A fitted model's guesses for materials that may not exist (not first-principles results):

Pa2O4S in R-3m was studied in ML-DFT (r2SCAN), where its m_h* equals 1.0 m_e. Within ML-hybrid DFT (HSE06), a Cl-for-S substitution (ClS) in ZnHg2S3 in Cmc2_1 (remark: further charges may be stable) is found to have an ε(+/0) − E_v of 1.3 eV. an AgSi/a-ZrO2 gate stack was studied in ML-DFT (r2SCAN) (remark: a learned potential made the glass; this method failed a lab check), where its eWF equals 4.0 eV. a-Ge38Te5Se57 was studied in ML-hybrid DFT (HSE06) (remark: a learned potential made the glass), where its estimated E_g (without band tails) equals 2.0 eV. ZnMnTa2Sc in Cmmm was studied in ML-DFT (r2SCAN), where its formation enthalpy equals 0.0 eV per atom. Within ML-r2SCAN+D3, amorphous Ge11As12Si16Te55Se6 (remark: a learned potential made the glass) is found to have an estimated E_g (without band tails) of 1.2 eV. Within ML-HSE06 + spin-orbit coupling, the Ge/Al0.5625Ga0.4375As0.625P0.375 heterojunction, pseudomorphic on Si(110) (remark: this method failed a lab check) is found to have a conduction band offset ΔE_c (positive if lower in Ge) of 0.0 eV. the In0.75Al0.1875Ga0.0625As/In0.4375Al0.1875Ga0.375As0.9375Sb0.0625 heterojunction, pseudomorphic on AlP0.0625Sb0.9375(001) was studied in ML-HSE06 + spin-orbit coupling (remark: this method failed a lab check), where its conduction band offset ΔE_c (positive if lower in In0.75Al0.1875Ga0.0625As) equals 0.0 eV. Within ML-hybrid DFT (HSE06), an Al-for-Sn substitution (AlSn) in stannite SnHgCu2S4 (remark: further charges may be stable) is found to have an ε(0/−) − E_v of 0.0 eV. Within ML-DFT (r2SCAN), the (001) surface of NbCo2B in P21/c is found to have a surface formation energy of 3.2 J/m². Within ML-r2SCAN+U, Cr2CuCdBa2F14 in C2/c (remark: without LO-TO splitting) is found to have a maximum zone-center phonon frequency (no LO-TO splitting) of 595 cm^-1. Within ML-DFT (r2SCAN), Mo and Pd on each other's sites in BiMo2PdN in P6 (charge: 0) is found to have an E_f (close antisite pair) of 3.0 eV.